{"formula": "CoNaF₃", "sg": "Pm-3m, no. 221", "xc": "ML-r2SCAN+U", "remark": "without LO-TO splitting", "highest-frequency Γ mode without LO–TO splitting [1/cm]": 481}
{"formula": "Ba6Hf5O16", "sg": "I4/mmm", "xc": "ML-r2SCAN+rVV10", "remark": "without LO-TO splitting", "highest-frequency Γ mode without LO–TO splitting [1/cm]": 765}
{"formula": "Ca3SrNb2O9", "sg": "P-3m1", "xc": "ML-r2SCAN meta-GGA", "remark": "without LO-TO splitting", "highest-frequency Γ mode without LO–TO splitting [1/cm]": 836}
{"formula": "ScYTeO₆", "sg": "P-31c, no. 163", "xc": "ML-HSE06 hybrid DFT", "remark": "without LO-TO splitting", "highest-frequency Γ mode without LO–TO splitting [1/cm]": 741}
{"formula": "Zn₃P₂O₈", "sg": "C2/c, no. 15", "xc": "ML-r2SCAN meta-GGA", "remark": "without LO-TO splitting", "highest-frequency Γ mode without LO–TO splitting [1/cm]": 1141}
{"formula": "Ni₂BaO₃", "sg": "P-3m1, no. 164", "xc": "ML-r2SCAN+U", "remark": "without LO-TO splitting", "highest-frequency Γ mode without LO–TO splitting [1/cm]": 578}
{"formula": "CuF₂", "sg": "P4₂/mnm, no. 136", "xc": "ML-PBEsol+U", "remark": "without LO-TO splitting", "highest-frequency Γ mode without LO–TO splitting [1/cm]": 507}
{"formula": "MgCu₂K₃F₉", "sg": "Cmcm, no. 63", "xc": "ML-r2SCAN meta-GGA", "remark": "without LO-TO splitting", "highest-frequency Γ mode without LO–TO splitting [1/cm]": 559}
{"formula": "BaC₂O₅", "sg": "Pna2₁, no. 33", "xc": "ML-HSE06 hybrid DFT", "remark": "without LO-TO splitting", "highest-frequency Γ mode without LO–TO splitting [1/cm]": 1755}
{"formula": "FeCs₂F₅", "sg": "P4/mmm, no. 123", "xc": "ML-r2SCAN+U", "remark": "without LO-TO splitting", "highest-frequency Γ mode without LO–TO splitting [1/cm]": 531}
{"formula": "TiPO₄", "sg": "Cmcm, no. 63", "xc": "ML-r2SCAN+U", "remark": "without LO-TO splitting", "highest-frequency Γ mode without LO–TO splitting [1/cm]": 1146}
{"formula": "TiMgBi₂O₆", "sg": "R3, no. 146", "xc": "ML-r2SCANh", "remark": "without LO-TO splitting", "highest-frequency Γ mode without LO–TO splitting [1/cm]": 717}
{"formula": "Hg₈Cd₈O₇", "sg": "P4/mmm, no. 123", "xc": "ML-r2SCAN meta-GGA", "remark": "without LO-TO splitting", "highest-frequency Γ mode without LO–TO splitting [1/cm]": 459}
{"formula": "Sr₅P₃O₁₂Cl", "sg": "P6₃/m, no. 176", "xc": "ML-r2SCAN meta-GGA", "remark": "without LO-TO splitting", "highest-frequency Γ mode without LO–TO splitting [1/cm]": 1102}
{"formula": "ErCrAg4", "sg": "I4122", "xc": "ML-r2SCAN+U", "remark": "without LO-TO splitting", "highest-frequency Γ mode without LO–TO splitting [1/cm]": 212}
{"formula": "FeCo2Ga3", "sg": "P4/mmm", "xc": "ML-r2SCAN meta-GGA", "remark": "without LO-TO splitting", "highest-frequency Γ mode without LO–TO splitting [1/cm]": 281}